Note: every value here is a machine-learned estimate of the named method's result; none was calculated or measured. Some random noise has been added.

Density functional theory with surrogate hybrid DFT (HSE06) puts the complex binding energy (positive means attraction) for neutral pair from neutral constituents for the (Ca_Si–Hfᵢ) defect complex in zinc-blende SiGe (F4̄3m, No. 216, ordered alloy) at about 2.7 eV.
Q: What is the surrogate DFT (r2SCAN) relaxed adhesion energy (work per area to split the interface, minimized over which surface keeps the impurity) for Al-terminated aluminium diboride-structured AlB2(0001) coated with In(101), with 5.7e14 atoms/cm² of H at the boundary (remark: not checked against measurements)? A: about 0.4 J/m2.
Based on surrogate DFT (r2SCAN), the interfacial segregation energy (energy at the preferred interface site, taking the semiconductor interior as zero) for the Mo/Si(111) heterointerface hosting Na at an interstitial site (remark: an idealized interface) is estimated at -0.98 eV.
According to surrogate hybrid DFT (HSE06), the binding energy of the added interstitial for interstitial Zn trapped by the dopant-decorated vacancy Al4V in diamond-cubic Ge (Fd-3m) (remark: all defects neutral) equals about 2.0 eV.
Method: surrogate r²SCAN+rVV10; property: relaxed work of separation; structure: Sr(111) bonded to CuAl2-structured W2B(101) with 2.5 Al atoms per square nanometre in between (remark: this method has passed no lab check, and failed one on pairs that react); value: about 2.31 J/m2.
Surrogate DFT (r2SCAN) puts the interfacial dopant segregation energy for Al at an interstitial site located at the Ge(111)/MoSi2 boundary (remark: an idealized interface) at -2.9 eV.
Note that the surrogate DFT (r2SCAN) relaxed separation work (lower of the values for leaving the impurity on the film or on the substrate) for ζ-Fe2N-structured Mo2C(111) covered first with a sheet density of 4.1e14 N atoms per cm² and then with Cu(001) (remark: not checked against measurements) is about 2.4 J/m2.
Note on Ru on Ti's site next to Si on O's site in anatase TiO2 (I41/amd): binding energy Eb (neutral defects, energy cost of separating the pair) with surrogate hybrid DFT (HSE06) is about 2.2 eV.
The surrogate hybrid DFT (HSE06) total cluster binding energy for the vacancy-centred ZnP3V cluster in diamond-cubic germanium (remark: all defects neutral) is 5.1 eV.
The binding energy of the complex (isolated defects minus complex) for neutral pair from neutral constituents obtained with surrogate hybrid DFT (HSE06) for the Cᵢ–Cᵢ center in monoclinic ZrO₂ is 1.5 eV.
Our surrogate DFT (r2SCAN) estimate of the relaxed work of adhesion for Ni(111) deposited over 7.1e14 atoms/cm² of F on Ta-terminated TaN(0001) (ε-TaN type) (remark: not checked against measurements) is about 1.51 J/m2.
